Estimated by a model fitted to DFT

At the ML-HSE level, a pair made of sodium in an interstitial position and silicon incorporated on the tin sublattice (Na_i–Si_Sn) in alpha-SnO shows a binding energy Eb (neutral defects, positive means attraction) of 0.2 eV.
According to ML-HSE, H_i diffusion in TiO2 (P4_2/mnm) (rutile, charge state -1) has a migration barrier of 0.85 eV.
According to estimated HSE, a pair made of zirconium incorporated on the zinc sublattice and magnesium incorporated on the zinc sublattice (Zr_Zn–Mg_Zn) in ZnSe has a binding energy Eb (neutral defects, positive means attraction) of 0.09 eV.
According to ML-predicted HSE, F on O's site next to In on Ge's site in alpha-quartz GeO2 (P3121) has a binding energy Eb (neutral defects, positive means attraction) of 5.12 eV.
According to surrogate HSE, a pair made of silicon incorporated on the gallium sublattice and selenium incorporated on the oxygen sublattice (Si_Ga–Se_O) in monoclinic Ga2O3 has a binding energy Eb (Se_O^{••••} + Si_Ga^{•} + h⁺ -> (Se_O-Si_Ga)^{••••••}, positive means attraction) of -1.69 eV.
At the ML-estimated HSE level, a pair made of an oxygen self-interstitial and scandium incorporated on the zirconium sublattice (O_i–Sc_Zr) in m-ZrO2 (remark: shallow levels aren't counted) shows an ε(3-/1-) − Ev of 2.68 eV.
At the estimated HSE level, B on Hf's site next to Sn on Hf's site in HfO2 (Pca21) (remark: shallow levels aren't counted) shows an ε(1-/0) − Ev of 1.12 eV.
At the estimated HSE level, a pair made of bromine incorporated on the oxygen sublattice and beryllium incorporated on the zinc sublattice (Br_O–Be_Zn) in ZnGaInO4 (P2/m) (modeled as an ordered alloy) shows a binding energy Eb (neutral defects, positive means attraction) of 0.58 eV.
At the ML-estimated HSE level, a pair made of cobalt in an interstitial position and a substitutional arsenic atom (Co_i–As_C) in cubic diamond (C) (remark: shallow levels aren't counted) shows an ε(1+/2+) − Ev of 2.36 eV.
At the estimated HSE level, As on N's site next to Y on Ga's site in wurtzite GaN (P63mc) (remark: shallow levels aren't counted) shows an ε(0/1+) − Ev of 0.62 eV.
According to ML-r²SCAN, Mo_i diffusion in Sc2O3 (Ia-3) (bixbyite, charge state +1) has a migration barrier of 2.01 eV.
According to ML-estimated HSE, a pair made of hydrogen in an interstitial position and a vacant cerium site (H_i–Va_Ce) in fluorite CeO2 has a binding energy Eb (Va_Ce^{×} + H_i^{•} -> (Va_Ce-H_i)^{•}, positive means attraction) of 1.08 eV.
At the estimated HSE level, a pair made of tantalum incorporated on the molybdenum sublattice and arsenic incorporated on the molybdenum sublattice (Ta_Mo–As_Mo) in 2H-MoS2 shows a binding energy Eb (As_Mo^{×} + Ta_Mo′ -> (As_Mo-Ta_Mo)′, positive means attraction) of 0.04 eV.
According to surrogate HSE, a pair made of carbon in an interstitial position and a vacant selenium site (C_i–Va_Se) in 2H-WSe2 (remark: shallow levels aren't counted) has an ε(1+/2+) − Ev of 0.07 eV.
According to ML-predicted HSE, a pair made of fluorine incorporated on the phosphorus sublattice and aluminum incorporated on the indium sublattice (F_P–Al_In) in InP has a binding energy Eb (neutral defects, positive means attraction) of 0.36 eV.
At the ML-estimated r²SCAN level, the carbon–vacancy pair moving on the nitrogen sublattice in Si2N2O (Cmc2_1) (orthorhombic, charge state +2) shows a migration barrier of 3.99 eV.
According to ML-predicted HSE, a pair made of an oxygen self-interstitial and zinc incorporated on the aluminum sublattice (O_i–Zn_Al) in α-Al2O3 (R-3c) has a binding energy Eb (Zn_Al′ + O_i^{•} -> (Zn_Al-O_i)^{×}, positive means attraction) of 0.95 eV.
At the estimated HSE level, a pair made of a silicon-on-carbon antisite and gold incorporated on the silicon sublattice (Si_C–Au_Si) in 4H-SiC shows a binding energy Eb (Au_Si^{•} + Si_C^{•} -> (Au_Si-Si_C)^{••}, positive means attraction) of 2.34 eV.
According to ML-HSE, Mo_i diffusion in GaSb (charge state +2) has a migration barrier of 1.22 eV.
According to surrogate r²SCAN, As migration by the vacancy mechanism in Y3Al5O12 (Ia-3d) (garnet, on O's site, paired with a vacancy of O, charge -1) has a migration barrier of 3.41 eV.
At the estimated HSE level, a pair made of zinc incorporated on the silicon sublattice and magnesium incorporated on the silicon sublattice (Zn_Si–Mg_Si) in beta-Si3N4 (remark: shallow levels aren't counted) shows an ε(4-/3-) − Ev of 2.99 eV.
At the ML-HSE level, As on N's site next to interstitial Mn in h-BN (P63/mmc) shows a binding energy Eb (As_N^{×} + Mn_i^{×} -> (As_N-Mn_i)^{×}, positive means attraction) of 1.25 eV.
At the ML-predicted r²SCAN level, Cu_i diffusion in Ge (charge state 0) shows a migration barrier of 0.13 eV.
According to surrogate HSE, a pair made of titanium incorporated on the aluminum sublattice and arsenic incorporated on the nitrogen sublattice (Ti_Al–As_N) in AlN (remark: shallow levels aren't counted) has an Ec − ε(1-/0) of 0.84 eV.
At the ML-HSE level, La on Ge's site next to a vacancy of Ge in zinc-blende SiGe (F-43m) (an ordered alloy) (remark: shallow levels aren't counted) shows an ε(1-/0) − Ev of 0.57 eV.
At the surrogate HSE level, interstitial Be next to interstitial O in alpha-quartz SiO2 (P3221) shows a binding energy Eb (Be_i^{••} + O_i′′ -> (Be_i-O_i)^{×}, positive means attraction) of 4.58 eV.
At the ML-predicted HSE level, a pair made of silicon incorporated on the arsenic sublattice and selenium incorporated on the arsenic sublattice (Si_As–Se_As) in cubic BAs (F-43m) shows a binding energy Eb (Fermi energy at the conduction band edge, positive means attraction) of 0.36 eV.
According to ML-HSE, a pair made of sodium incorporated on the gallium sublattice and manganese incorporated on the gallium sublattice (Na_Ga–Mn_Ga) in GaAs (remark: shallow levels aren't counted) has an Ec − ε(2-/1-) of 0.71 eV.
According to estimated HSE, Cd on Sn's site next to Re on Sn's site in rutile SnO2 (P42/mnm) (remark: shallow levels aren't counted) has an ε(0/1+) − Ev of 2.45 eV.
According to estimated HSE, B on Al's site next to Si on Al's site in zinc-blende AlAs (F-43m) has a binding energy Eb (neutral defects, positive means attraction) of -0.01 eV.
At the ML-predicted HSE level, a pair made of vanadium in an interstitial position and fluorine in an interstitial position in Si shows a binding energy Eb (F_i′ + vanadium_i^{•} -> (F_i-vanadium_i)^{×}, positive means attraction) of 1.31 eV.
According to estimated HSE, a pair made of chromium in an interstitial position and arsenic incorporated on the indium sublattice (Cr_i–As_In) in bixbyite In2O3 (Ia-3) (remark: shallow levels aren't counted) has an ε(4+/5+) − Ev of 0.85 eV.